ML estimates for possibly hypothetical materials (not first-principles results)

Q: What does ML-r2SCAN meta-GGA give for Hf₈In₂C₃N₃(101̄0) (P3̄m1, no. 164)?
A: The surface formation energy is 2.00 J m-2.

Q: What does ML-r2SCAN meta-GGA give for Y₄GaAs₂(110) (I4/mcm, no. 140)?
A: The surface formation energy is 1.04 J m-2.

Task: estimate the ML-r2SCAN meta-GGA result for the (0001) surface of Co2SiC (P63/mmc).
Answer: surface formation energy 2.28 J m-2

Q: What does ML-r2SCAN meta-GGA give for the (100) surface of Hf4SiTa2 (Cmcm)?
A: The surface formation energy is 2.24 J m-2.

Q: What does ML-r2SCAN meta-GGA give for HoIrGe₂(010) (Immm, no. 71)?
A: The surface formation energy is 1.42 J m-2.

Task: estimate the ML-r2SCAN meta-GGA result for BaMoO₃(121) (Imma, no. 74).
Answer: surface formation energy 1.32 J m-2

Q: What does ML-r2SCAN+rVV10 give for WP₂Se₇(100) (P1̄, no. 2)?
A: The surface formation energy is 0.17 J m-2.

Q: What does ML-r2SCAN meta-GGA give for the (0001) surface of MgGaAsSe (R3m)?
A: The surface formation energy is 0.81 J m-2.